Estimated by a model fitted to DFT

h-boron nitride (P63/mmc), Na-Ni pair (Na_B–Ni_B)
functional: estimated DFT-HSE06
remark: shallow levels aren't counted
charge-state transition level (0/−) referenced to the VBM: 2.12 eV

monoclinic ZrO2 (P21/c), Cl on O's site next to interstitial Zr
functional: ML-estimated DFT-HSE06
remark: shallow levels aren't counted
charge-state transition level (4+/3+) under the CBM: 2 eV

wurtzite aluminium nitride, As-Hf pair (As_N–Hf_Al)
functional: surrogate DFT-HSE06
association energy (neutral defects, positive means attraction): 0.42 eV

α-quartz SiO2 (P3221), Cd on Si's site next to interstitial Cr
functional: surrogate DFT-HSE06
association energy ((Cd_Si–Cr_i) (q = -2) from Cd_Si (q = -2) + Cr_i (q = 0), positive means attraction): 0.79 eV

elemental silicon-I, Au-Pt pair (Au_Si–Pt_Si)
functional: ML-estimated DFT-HSE06
association energy ((Au_Si–Pt_Si) (q = 0) from Au_Si (q = 0) + Pt_Si (q = 0), positive means attraction): 1.48 eV

wurtzite gallium mononitride (P63mc), migration of the Nb_Ga–V_Ga pair, 3- charge state
functional: ML-estimated DFT-r2SCAN
migration barrier: 2.5 eV

beta-trisilicon tetranitride, Cd-Li pair (Cd_Si–Li_Si)
functional: surrogate DFT-HSE06
association energy (neutral defects, positive means attraction): 1.54 eV

zinc-blende ZnTe, vacancy-F pair (V_Zn–F_i)
functional: estimated DFT-HSE06
association energy (EF at midgap, positive means attraction): -0.61 eV

baddeleyite-type hafnium(IV) oxide, C-Cu pair (C_O–Cu_Hf)
functional: surrogate DFT-HSE06
association energy ((C_O–Cu_Hf) (q = +3) from C_O (q = +4) + Cu_Hf (q = -1), positive means attraction): 4.67 eV

3C-carborundum (F-43m), diffusion of interstitial Cd, 2+ charge state
functional: ML-predicted DFT-r2SCAN
migration barrier: 1.85 eV

2H-tungsten(IV) sulfide (P63/mmc), Sb-Se pair (Sb_W–Se_S)
functional: estimated DFT-HSE06
association energy ((Sb_W–Se_S) (q = -1) from Sb_W (q = -1) + Se_S (q = 0), positive means attraction): -0.11 eV

theta-aluminum(III) oxide, As-Sc pair (As_Al–Sc_Al)
functional: surrogate DFT-HSE06
association energy (EF at midgap, positive means attraction): 0.14 eV

wurtzite beryllium monoxide, C-N pair (C_i–N_i)
functional: ML-estimated DFT-HSE06
association energy ((C_i–N_i) (q = -1) from C_i (q = 0) + N_i (q = -1), positive means attraction): 2.26 eV

c-diindium trioxide, Be-C pair (Be_In–C_i)
functional: ML-predicted DFT-HSE06
association energy ((Be_In–C_i) (q = +3) from Be_In (q = -1) + C_i (q = +4), positive means attraction): 3.85 eV

cubic scandium sesquioxide, Ta-vacancy pair (Ta_Sc–V_O)
functional: ML-predicted DFT-HSE06
remark: shallow levels aren't counted
charge-state transition level (0/−) under the CBM: 0.51 eV

indium gallium zinc oxide (P2/m), S-Zr pair (S_O–Zr_In), chemically ordered alloy
functional: ML-DFT-HSE06
association energy ((S_O–Zr_In) (q = +5) from S_O (q = +4) + Zr_In (q = +1), positive means attraction): -1.17 eV